# Properties predicted by machine learning (not first-principles results)

Within ML-DFT (r2SCAN), Ca6TiO8 in P42/mnm is found to have a shear modulus of elasticity of 73 GPa. A dilute Cu solute in Tc in P63/mmc was studied in ML-DFT (r2SCAN), where its E_sol relative to the pure solute element equals 0.45 eV. C15 MgCu2(111) on hexagonal molybdenum ditelluride (0001), fit 2 was studied in ML-r²SCAN+rVV10 (remark: this method failed a lab check), where its interface separation energy equals 0.92 J/m^2. Within ML-r²SCAN+rVV10, Pm-3m PrMg(111) on Fm-3m CaO(100) (remark: this method failed a lab check) is found to have an interface separation energy of 0.92 J/m^2. orthorhombic Fr2MgTiSe4 (francium magnesium titanium selenide) in Fddd was studied in ML-r²SCAN+rVV10, where its predicted E_gap equals 2.26 eV. The F_S defect in triclinic RbSbS2 in P-1 (in the growth that favours it most) was studied in ML-r²SCAN+rVV10 with HSE06 band edges (remark: further charges may be stable), where its defect formation energy at mid-gap equals 0.75 eV. Within ML-DFT (r2SCAN), amorphous K14Te42Se44 (remark: a learned potential made the glass) is found to have a zero-frequency dielectric constant of 22.6. PdAgAu6 in P4/mmm was studied in ML-DFT (r2SCAN), where its plasma energy equals 7.25 eV. Within an ML model of the study of adsorption in HSE06+D4 (starting from r²SCAN's structures), the (10-1) surface plane of monoclinic UCo16B6 (uranium cobalt boride) in P2_1/m is found to have a ΔE_ads of S (HSE06-D4) of -2.85 eV. Within ML-r²SCAN+rVV10, amorphous (Al2O3)0.617(ZrO2)0.261(La2O3)0.122 (remark: a learned potential made the glass) is found to have a ρ of 4.14 g/cc. Within ML-DFT (r2SCAN), tetragonal Na3PdH5 (sodium palladium hydride) in P4/mbm is found to have a mh* of 0.94 m_e. The O_i defect in monoclinic Na5Ca2Al(PO4)4 in Cc was studied in ML-r²SCAN with HSE06 band edges (remark: further charges may be stable), where its (+1/0) donor level above the valence band equals 1.22 eV. orthorhombic antimony selenide (100) on cubic HfRu(100) was studied in ML-r²SCAN+rVV10 (remark: this method failed a lab check), where its interface separation energy equals 2.97 J/m^2. Cd0.4375Mg0.5625S/Sn on ZnSe(001) was studied in ML-HSE06 with spin–orbit coupling (remark: this method failed a lab check), where its valence band offset (Cd0.4375Mg0.5625S relative to Sn) equals -2.34 eV. The (100) surface plane of orthorhombic Ti3In2Si3 (titanium indium silicide) in Amm2 was studied in ML-RPBE, where its DFT (RPBE) adsorption energy for H* equals -0.01 eV. Within ML-r²SCAN with hybrid band edges, the Zn0.6Ti0.4O1.4–ML molybdenum diselenide interface (remark: a learned potential made the glass; this method failed a lab check) is found to have a conduction band discontinuity (Zn0.6Ti0.4O1.4 relative to MoSe2) of 1.15 eV. Within ML-r²SCAN+rVV10, triclinic Na2MoO3 (sodium molybdenum oxide) in P-1 is found to have a shear modulus of elasticity of 62 GPa. Within ML-DFT (r2SCAN), tetragonal CrBe7Sn8Sb16 (chromium beryllium tin antimonide) in I-4 is found to have a predicted E_gap of 0.00 eV. a two-layer Mn(OH)2 slab was studied in ML-r²SCAN+rVV10 (remark: this method failed a lab check), where its separation work equals 0.568 J/m^2. Within ML-DFT (r2SCAN), Sr2CuO2Br in R-3m is found to have a mh* of 21.3 m_e. amorphous (TiO2)0.837(Al2O3)0.134(Ta2O5)0.029 was studied in ML-r²SCAN+rVV10 (remark: a learned potential made the glass), where its ΔEf equals -3.27 eV/atom. Within ML-DFT (r2SCAN), Ag3Sb on AlAs(001) is found to have a specific interfacial energy of 0.72 J/m^2. Within ML-DFT (r2SCAN), amorphous Ta29Si29Se42 (remark: a learned potential made the glass) is found to have a zero-frequency dielectric constant of 14.2. amorphous Ga6Sb10Te33S51 was studied in ML-hybrid DFT (HSE06) (remark: a learned potential made the glass), where its predicted energy gap excluding band tails equals 1.43 eV.